Surrogate-model predictions

ML-estimated hybrid DFT (HSE06) predicts that V_O-mediated N_O diffusion in hafnia (P21/c) (monoclinic, +3 charge state) has a migration barrier of 2.09 eV. ML-predicted hybrid DFT (HSE06) gives the Hf–S complex (Hf_La–S_O) in rhombohedral LAO (R-3c) an Eb (neutral defects, isolated defects minus complex) of 0.47 eV. estimated hybrid DFT (HSE06) predicts that the As–Sb complex (As_S–Sb_W) in 2H-tungsten disulfide (P63/mmc) (remark: shallow levels aren't counted) has a (0/1-) level relative to the valence band maximum of 0.27 eV. surrogate hybrid DFT (HSE06) gives the B–Ge complex (B_C–Ge_Si) in zinc-blende silicon carbide an Eb ((B_C–Ge_Si)¹⁻ formed from B_C¹⁻ + Ge_Si⁰, isolated defects minus complex) of 0.1 eV. estimated DFT (r2SCAN) predicts that Cr_i migration in gallium nitride (P63mc) (wurtzite, neutral) has a migration barrier of 1.97 eV. ML-predicted DFT (r2SCAN) gives Sn_i migration in zinc selenide (F-43m) (zinc-blende, +4 charge state) a migration barrier of 1.7 eV. surrogate DFT (r2SCAN) gives B migration by the interstitial mechanism in YF3 (Pnma) (orthorhombic, charge +1) a migration barrier of 0.84 eV. surrogate DFT (r2SCAN) gives Cl migration by the interstitial mechanism in Si (Fd-3m) (diamond-cubic, charge -1) a migration barrier of 1.16 eV. ML-predicted hybrid DFT (HSE06) gives the Re–F complex (Re_Ge–F_i) in diamond-cubic germanium (Fd-3m) (remark: shallow levels aren't counted) a (1+/0) level relative to the valence band maximum of 0.43 eV. ML-hybrid DFT (HSE06) gives the Br–Sb complex (Br_O–Sb_Mg) in magnesium oxide (Fm-3m) (remark: shallow levels aren't counted) a (3+/2+) level relative to the valence band maximum of 2.43 eV. ML-estimated hybrid DFT (HSE06) gives the Cl–Sb complex (Cl_N–Sb_Al) in wurtzite aluminum nitride (P63mc) an Eb ((Cl_N–Sb_Al)⁰ formed from Cl_N⁰ + Sb_Al⁰, isolated defects minus complex) of 2.19 eV. ML-hybrid DFT (HSE06) gives the Mo–Mn complex (Mo_Ga–Mn_i) in beta-gallium(III) oxide an Eb ((Mo_Ga–Mn_i)⁰ formed from Mo_Ga⁰ + Mn_i⁰, isolated defects minus complex) of 0.5 eV. ML-hybrid DFT (HSE06) gives the As–Mo complex (As_Sb–Mo_Ga) in zinc-blende gallium antimonide (F-43m) an Eb (Fermi level at the valence band maximum, isolated defects minus complex) of 0.12 eV. estimated hybrid DFT (HSE06) gives Al on Zr's site next to interstitial O in monoclinic ZrO2 (P21/c) (remark: shallow levels aren't counted) a (0/1-) level relative to the valence band maximum of 1.52 eV. ML-predicted hybrid DFT (HSE06) gives Zn on Si's site next to interstitial O in alpha-quartz SiO2 (P3221) an Eb ((Zn_Si–O_i)²⁺ formed from Zn_Si¹⁺ + O_i¹⁺, isolated defects minus complex) of 1.91 eV. ML-predicted hybrid DFT (HSE06) predicts that the K–Sb complex (K_Si–Sb_Si) in zinc-blende Si0.5Ge0.5 (an ordered alloy) has an Eb (Fermi level at the valence band maximum, isolated defects minus complex) of -0.09 eV. surrogate DFT (r2SCAN) gives Zr_i migration in titanium dioxide (I41/amd) (anatase, +2 charge state) a migration barrier of 1.26 eV. estimated hybrid DFT (HSE06) gives W on Zn's site next to interstitial H in zinc-blende ZnS (F-43m) an Eb (neutral defects, isolated defects minus complex) of 1.81 eV. ML-hybrid DFT (HSE06) predicts that the C–N complex (C_O–N_i) in antiferrodistortive STO (remark: shallow levels aren't counted) has a (1-/3-) level relative to the valence band maximum of 3.19 eV. ML-hybrid DFT (HSE06) predicts that Ga on P's site next to a vacancy of In in zinc-blende InP (F-43m) (remark: shallow levels aren't counted) has a (3+/2+) level relative to the valence band maximum of 0.07 eV. estimated hybrid DFT (HSE06) predicts that C on O's site next to Li on Sn's site in rutile SnO2 (P42/mnm) (remark: shallow levels aren't counted) has a (1+/1-) level relative to the valence band maximum of 2.52 eV. ML-hybrid DFT (HSE06) gives Br on F's site next to interstitial Mn in CaF2 (Fm-3m) (remark: shallow levels aren't counted) a (6+/4+) level relative to the valence band maximum of 0.35 eV. ML-predicted hybrid DFT (HSE06) predicts that Fe migration by the vacancy mechanism in ZnTe (F-43m) (zinc-blende, on Zn's site, paired with a vacancy of Zn, charge 0) has a migration barrier of 1.43 eV. ML-estimated hybrid DFT (HSE06) predicts that the Br–S complex (Br_O–S_O) in hexagonal germania has an Eb (neutral defects, isolated defects minus complex) of 0.35 eV.